Q: What does an ML model of a dielectric-dependent hybrid + spin-orbit coupling give for the β-Ga2O3–β-Al0.25Ga1.75O3 heterointerface grown on β-Al0.25In0.25Ga1.5O3(010) (remark: this method failed a lab check)?
A: The electron barrier from the first layer into the second is 0.23 eV.

Task: estimate the ML-PBEsol result for Ir2Y in Fd-3m, no. 227.
Answer: resistivity at 300 K 86 μΩ cm

Q: What does ML-PBEsol give for Mn3Zn2Al2 in C2/m?
A: The resistivity at 300 K is 51 μΩ cm.

Task: estimate the ML model of the study of adsorption in HSE06 (starting from r2SCAN's structures) result for the (01-18) surface of Al7Co2Y3 in R-3m, no. 166.
Answer: adsorption energy of CO by HSE06 -2.25 eV

Q: What does ML-r²SCAN give for amorphous Si0.61B0.35La0.04O1.358N0.298 (remark: a learned potential made the glass)?
A: The static dielectric constant is 4.95.

Task: estimate the ML-r²SCAN result for amorphous Ni36B44Zr20 (remark: a learned potential made the glass).
Answer: formation energy -0.39 eV/atom

Q: What does ML-DD-RSH-CAM give for a Ca atom occupying a Cs lattice site (CaCs) in BiCsLi2 in P63/mmc, no. 194 (remark: further charges may be stable)?
A: The transition level above valence band (+1/0) is 1.09 eV.

Task: estimate the ML model of a dielectric-dependent hybrid + spin-orbit coupling result for the Ba0.5Sr0.5ZrO3–SrZr0.5Sn0.5O3 heterointerface grown on Sr0.5Pb0.5SnO3(001) (remark: this method failed a lab check).
Answer: electron barrier from the first layer into the second 1.05 eV